These notes report only estimates from a machine-learned model of what the named methods would give, not calculations or measurements. Some random noise has been added.

In the case of the Se_O substitutional defect immediately neighbouring the Sc interstitial in rhombohedral LaAlO3, the neutral binding energy (referenced to the two isolated neutral defects, positive if pairing is favoured) from estimated HSE06 is 1.13 eV.
Result for a pair of adjacent defects in WSe2 (P63/mmc) comprising Co at an interstitial site and Cl at a site normally held by Se (remark: all defects neutral), estimated HSE06 level, defect-pair binding energy: 0.40 eV.
Question: For a pair of adjacent defects in Sc2O3 comprising the W_i defect and B at an interstitial site, what is the neutral complex binding energy in estimated HSE06? Answer: about 1.32 eV.
Entry for the nearest-neighbour configuration of substitutional As on the O site and a single Sc interstitial in Si2N2O: estimated HSE06 neutral-pair binding energy (positive when the pair is more stable than its separate neutral parts) = 5.14 eV.
As for an interstitial C atom next to one Pd atom in an interstitial position in HfO2 (P21/c) (remark: all defects neutral), the defect-defect binding energy with estimated HSE06 comes out at 2.79 eV.
